Ca4Ni (Ibam) / ML-DFT (r2SCAN) / bulk modulus: 21.8 GPa
Sc₂Mn₃CoCu₄Pd₁₆ (C2/m) / ML-DFT (r2SCAN) / predicted electronic band gap: 0.00 eV
melt-quenched amorphous ZrO₂-SiO₂-Ta₂O₅ (molar ratio 50:36.4:13.6) / ML-DFT (r2SCAN) (remark: a learned potential made the glass) / zero-frequency dielectric constant: 13.4
NiHf₆Te₈ (R3̄) / ML-PBEsol with spin–orbit coupling / ρ(300 K): 136 μΩ·cm
MgRhAl₃ (P2₁/m) / ML-DFT (r2SCAN) / ħω_p: 4.96 eV
In₀.₀₆₂₅Al₀.₈₇₅Ga₀.₀₆₂₅N/AlₓGa₁₋ₓN (x = 0.0625) heterostructure, pseudomorphic on AlN(0001) / ML-HSE06 with spin–orbit coupling (remark: this method failed a lab check) / valence band step from Al₀.₀₆₂₅Ga₀.₉₃₇₅N to In₀.₀₆₂₅Al₀.₈₇₅Ga₀.₀₆₂₅N: -0.64 eV
film of V₂AlC(0001) on BaCu₂S₂(100) / ML-r2SCAN+rVV10 (remark: this method failed a lab check) / W_sep: 3.33 J/m²
Ba2CaIn3P3S3 (R3m) / ML-r2SCAN+rVV10 / effective mass of holes: 0.65 mₑ
HfB₂ in contact with InAlP₂(001) / ML-DFT (r2SCAN) / interface energy E_int: 1.52 J/m²
YScO₃(001) covered by ErNiSb(110), coincidence cell 2 / ML-r2SCAN+rVV10 with HSE06 band edges (remark: 4f levels left out) / valence band step from YScO₃ to ErNiSb: 3.58 eV
β-In0.5Ga1.5O3/β-Al0.25In0.5Ga1.25O3 on β-Al0.5Ga1.5O3(010) / an ML model of a dielectric-dependent hybrid with spin–orbit coupling (remark: this method failed a lab check) / valence band step from β-Al₀.₂₅In₀.₅Ga₁.₂₅O₃ to β-In₀.₅Ga₁.₅O₃: -0.10 eV
Hf₂Ta₂C₃(101) (C2/m) / ML-RPBE / E_ads(O) from RPBE: -2.26 eV